Surrogate-model predictions

Crystal; Theory; Remark; Interfacial work of separation [J/m2]
P21/c Co2Al9(101) on Pm-3n Mo3Ge(111); estimated r²SCAN+rVV10; -; 4.1
TaSi2(0001)/Ti2AlC(0001); estimated r²SCAN+rVV10; -; 4.9
YCo5(10-10)/Na(110); estimated r²SCAN+rVV10; -; 1.74
SrS(100)/YPO4(110); estimated r²SCAN+rVV10; -; 0.51
TbHg(100)/SrF2(111); estimated r²SCAN+rVV10; this method failed a lab check: work of separation; 0.67
TiSi2(010) [Cmcm]/W5Si3(110); estimated r²SCAN+rVV10; -; 4.05
SrHg(110)/TiAl(110); estimated r²SCAN+rVV10; -; 1.68
Ti3B4(001)/Ir2P(110); estimated r²SCAN+rVV10; -; 4.5
YB6(110)/BaGeF6(01-12); estimated r²SCAN+rVV10; this method failed a lab check: work of separation; 1.08
V3Sb(100)/NbAs2(10-1); estimated r²SCAN+rVV10; -; 2.71
Cu3Au(111) on orthorhombic perovskite-structured LaGaO3(120); estimated r²SCAN+rVV10; this method failed a lab check: a work of adhesion's change between two substrates; 1.1
InP(111)A/Li3P(10-10); estimated r²SCAN+rVV10; -; 1.19
Zr(0001) on CuAl2-structured Ni2B(112); estimated r²SCAN+rVV10; this method has passed no lab check, and failed one on pairs that react; 4.84
Cr3C2(001)/Rh(111); estimated r²SCAN+rVV10; -; 5.3
Mo2N(100)/Ru(10-10); estimated r²SCAN+rVV10; -; 4.52
MgAg(100)/Ni2Si(100); estimated r²SCAN+rVV10; -; 3.01
Nb2C(100)/Pt2Si(100); estimated r²SCAN+rVV10; -; 3.36
V3Sb(111)/bcc W(110); estimated r²SCAN+rVV10; -; 4.68
Pm-3m CuAu3(110) on F-43m GaAs(110); estimated r²SCAN+rVV10; this method failed a lab check: work of separation; 1.67
Pbcn Mo2C(010) on P63/mmc Mg(0001); estimated r²SCAN+rVV10; -; 2.88
Ti2InN(0001)/Hf3Al3C5(0001); estimated r²SCAN+rVV10; -; 3.57
RuAl(110) on rutile-structured RuO2(100); estimated r²SCAN+rVV10; this method has passed no lab check, and failed one on pairs that react; 3.07
K(110) on pseudobrookite-structured Ta3N5(011); estimated r²SCAN+rVV10; this method failed its lab check; 1.22
Pb(100)/Zr3Al3C5(0001); estimated r²SCAN+rVV10; -; 1.54